CaSiN2 (space group Pbca), substitutional Sc impurity at the Ca site (ScCa) by ML-r²SCAN with HSE06 band edges (remark: further charges may be stable) -> transition level above valence band (0/-1) 4.14 eV
Ga3O3(PO4) (space group R3m), substitutional Cr impurity at the Ga site (CrGa) by ML-DD-RSH-CAM (remark: further charges may be stable) -> transition level above valence band (0/-1) 6.08 eV
ordered InAs0.5P0.5 (space group I-42d), substitutional Sn impurity at the In site (SnIn) by ML-r²SCAN+rVV10 with HSE06 band edges (remark: further charges may be stable) -> transition level above valence band (0/-1) 1.30 eV
BAlN2 (space group P3m1), N self-interstitial (N_{i}) by ML-r²SCAN with HSE06 band edges (remark: further charges may be stable) -> transition level above valence band (0/-1) 2.16 eV
lapieite (CuNiSbS3), Eu on Sb's site by ML-r²SCAN with HSE06 band edges (remark: further charges may be stable) -> transition level above valence band (0/-1) 0.64 eV
silver cadmium gallium selenide AgCd2GaSe4 (space group I-42m), substitutional N impurity at the Se site (NSe) by ML-DD-RSH-CAM (remark: further charges may be stable) -> transition level above valence band (0/-1) 0.55 eV
SrLaSbTe (space group R3m), N on Te's site by ML-r²SCAN+rVV10 with HSE06 band edges (remark: further charges may be stable) -> transition level above valence band (0/-1) 0.01 eV
C8H4F3P (space group P21/c), missing P atom (VP) by ML-DD-RSH-CAM (remark: further charges may be stable) -> transition level above valence band (0/-1) 4.52 eV
manganese tin oxide Mn6SnO8 (space group Fm-3m), O self-interstitial (O_{i}) by ML-HSE (remark: further charges may be stable) -> transition level above valence band (0/-1) 1.77 eV
lanthanum oxide La2O3 (space group Ia-3), substitutional S impurity at the O site (SO) by ML-PBE0 (remark: further charges may be stable) -> transition level above valence band (0/-1) 4.88 eV
CdGaPS (space group R3m), substitutional Mg impurity at the Ga site (MgGa) by ML-r²SCAN with HSE06 band edges (remark: further charges may be stable) -> transition level above valence band (0/-1) 0.11 eV
InGaN2 (space group Pmc21), Sr on In's site by ML-r²SCAN with HSE06 band edges (remark: further charges may be stable) -> transition level above valence band (0/-1) 0.37 eV
bismuth telluride Bi2Te3 (space group R-3m), substitutional Sb impurity at the Te site (SbTe) by ML-r²SCAN+rVV10 with HSE06 band edges (remark: further charges may be stable) -> transition level above valence band (0/-1) 0.00 eV
barium selenide BaSe3 (space group P-421m), substitutional Te impurity at the Se site (TeSe) by ML-HSE (remark: further charges may be stable) -> transition level above valence band (0/-1) 1.88 eV
NASICON-type SrZr4(PO4)6, substitutional Ta impurity at the Zr site (TaZr) by ML-HSE (remark: further charges may be stable) -> transition level above valence band (0/-1) 5.62 eV
cesium cadmium vanadium selenide Cs3CdVSe5 (space group C2/m), missing Cd atom (Va_{Cd}) by ML-r²SCAN+rVV10 with HSE06 band edges (remark: further charges may be stable) -> transition level above valence band (0/-1) 0.99 eV
KSF5 (space group Cc), substitutional O impurity at the F site (OF) by ML-r²SCAN+rVV10 with HSE06 band edges (remark: further charges may be stable) -> transition level above valence band (0/-1) 3.02 eV
Sc2W3O12 (space group Pbcn), interstitial H by ML-DD-RSH-CAM (remark: further charges may be stable) -> transition level above valence band (0/-1) 6.78 eV
NaLiBeSiS4 (space group Pmmm), substitutional Ga impurity at the Si site (GaSi) by ML-r²SCAN with HSE06 band edges (remark: further charges may be stable) -> transition level above valence band (0/-1) 0.96 eV
yttrium scandium oxide YSc3O6 (space group P21/m), substitutional Mg impurity at the Y site (MgY) by ML-r²SCAN with HSE06 band edges (remark: further charges may be stable) -> transition level above valence band (0/-1) 0.71 eV
SI2O6 (space group C2/c), substitutional N impurity at the O site (NO) by ML-DD-RSH-CAM (remark: further charges may be stable) -> transition level above valence band (0/-1) 1.86 eV
NO2 (space group P21), C on O's site by ML-HSE (remark: further charges may be stable) -> transition level above valence band (0/-1) 3.06 eV
Na3GaN2 (space group P21/c), Na vacancy by ML-r²SCAN with HSE06 band edges (remark: further charges may be stable) -> transition level above valence band (0/-1) 0.71 eV
Hf4MnCr4Si3O28 (space group P-31c), substitutional vanadium impurity at the Hf site by ML-r²SCAN with HSE06 band edges (remark: further charges may be stable) -> transition level above valence band (0/-1) 2.61 eV